Estimated by a model fitted to DFT

* tetragonal CoPt(100)/tetragonal Sr3Ti2O7(001): estimated r2SCAN+rVV10 (remark: this method failed a lab check: work of separation) work per unit area to separate the interface into two free surfaces 1.82 J m⁻²
* orthorhombic Ru2Si(001)/hexagonal Hf2S(10-12): estimated r2SCAN+rVV10 work per unit area to separate the interface into two free surfaces 4.3 J m⁻²
* β-Ta2N(10-10)/orthorhombic PtF4(010): estimated r2SCAN+rVV10 (remark: this method failed a lab check: work of separation) work per unit area to separate the interface into two free surfaces 5.72 J m⁻²
* cubic YB6(110)/cubic LuPd(110): estimated r2SCAN+rVV10 work per unit area to separate the interface into two free surfaces 2.82 J m⁻²
* antifluorite Ir2P(111)/TiSi2(021) [Cmcm]: estimated r2SCAN+rVV10 work per unit area to separate the interface into two free surfaces 3.63 J m⁻²
* Fm-3m CaO(100) on F-43m ThNiSn(100): estimated r2SCAN+rVV10 work per unit area to separate the interface into two free surfaces 0.79 J m⁻²
* cubic Ca(111)/rhombohedral ZrCl2(0001): estimated r2SCAN+rVV10 (remark: this method failed a lab check: work of separation) work per unit area to separate the interface into two free surfaces 0.33 J m⁻²
* trigonal Co2AlSi2(11-20)/tetragonal CoPt(001): estimated r2SCAN+rVV10 work per unit area to separate the interface into two free surfaces 4.21 J m⁻²
* Fm-3m Au(100) on F-43m InAs(110): estimated r2SCAN+rVV10 (remark: this method failed a lab check: work of separation) work per unit area to separate the interface into two free surfaces 1.44 J m⁻²
* hexagonal Mg(0001)/rhombohedral InBO3(10-11): estimated r2SCAN+rVV10 (remark: this method failed a lab check: work of separation) work per unit area to separate the interface into two free surfaces 2 J m⁻²
* Pm-3m TmIn3(100) on I-42m Cu2CdGeTe4(001): estimated r2SCAN+rVV10 (remark: this method failed a lab check: work of separation) work per unit area to separate the interface into two free surfaces 1.43 J m⁻²
* cation-ordered rock-salt Li3NbO4(100)/cubic Mg3NF3(100): estimated r2SCAN+rVV10 work per unit area to separate the interface into two free surfaces 1.82 J m⁻²
* I41md NbP(103) on Fm-3m Cu(100): estimated r2SCAN+rVV10 work per unit area to separate the interface into two free surfaces 2.87 J m⁻²
* β-Mo2N(100)/PuBr3-type DyCl3(010): estimated r2SCAN+rVV10 (remark: this method failed a lab check: work of separation) work per unit area to separate the interface into two free surfaces 0.84 J m⁻²
* antifluorite Ir2P(110)/orthorhombic ScAlN2(010) [wurtzite (10-10)]: estimated r2SCAN+rVV10 (remark: this method failed a lab check: work of separation) work per unit area to separate the interface into two free surfaces 2.44 J m⁻²
* TaN(10-10) [P-6m2]/trigonal Sc2C(01-11): estimated r2SCAN+rVV10 work per unit area to separate the interface into two free surfaces 2.62 J m⁻²
* P6/mmm NbB2(11-20) on P42/mnm IrO2(100): estimated r2SCAN+rVV10 work per unit area to separate the interface into two free surfaces 3.59 J m⁻²
* I4/mmm Ca4Bi2O(001) on P213 ZrOS(110): estimated r2SCAN+rVV10 work per unit area to separate the interface into two free surfaces 0.72 J m⁻²
* Pnma Sr2Sn(001) on I4/mmm Cs2HgO2(001): estimated r2SCAN+rVV10 work per unit area to separate the interface into two free surfaces 0.61 J m⁻²
* tetragonal WSi2(001)/bcc V(111): estimated r2SCAN+rVV10 work per unit area to separate the interface into two free surfaces 5.05 J m⁻²
* cubic Li2S(110)/cubic Cu3TaSe4(110): estimated r2SCAN+rVV10 work per unit area to separate the interface into two free surfaces 0.75 J m⁻²
* fcc Au(111)/hexagonal WN(10-10): estimated r2SCAN+rVV10 work per unit area to separate the interface into two free surfaces 0.99 J m⁻²
* rhombohedral RbTbSe2(0001)/cubic Na2Se(111): estimated r2SCAN+rVV10 work per unit area to separate the interface into two free surfaces 0.46 J m⁻²
* monoclinic Nb6C5(11-1)/fcc Rh(100): estimated r2SCAN+rVV10 work per unit area to separate the interface into two free surfaces 4.6 J m⁻²
* cubic ScPt3(111)/monoclinic MoO2(100): estimated r2SCAN+rVV10 work per unit area to separate the interface into two free surfaces 2.46 J m⁻²
* I4/mcm Hf2Si(211) on Fm-3m BaSe(100): estimated r2SCAN+rVV10 (remark: this method failed a lab check: work of separation) work per unit area to separate the interface into two free surfaces 1.04 J m⁻²
* hexagonal Dy(10-10)/tetragonal ZrH2(101): estimated r2SCAN+rVV10 work per unit area to separate the interface into two free surfaces 2.12 J m⁻²
* Zn(0001)/Ta3N5(110) stack: estimated r2SCAN+rVV10 (remark: this method failed its lab check) reversible work per unit area to separate the interface into two free surfaces 0.88 J m⁻²
* cubic V3Si(100)/tetragonal Ba4Sb2O(001): estimated r2SCAN+rVV10 (remark: this method failed a lab check: work of separation) work per unit area to separate the interface into two free surfaces 1.33 J m⁻²
* cubic RhSi(100)/cubic BP(110): estimated r2SCAN+rVV10 (remark: this method failed a lab check: work of separation) work per unit area to separate the interface into two free surfaces 2.04 J m⁻²
* cubic LuPd(111)/cubic FeNi3(100): estimated r2SCAN+rVV10 work per unit area to separate the interface into two free surfaces 3.43 J m⁻²
* orthorhombic antiperovskite Sr3SiO(100)/cubic K2SnCl6(110): estimated r2SCAN+rVV10 work per unit area to separate the interface into two free surfaces 1.38 J m⁻²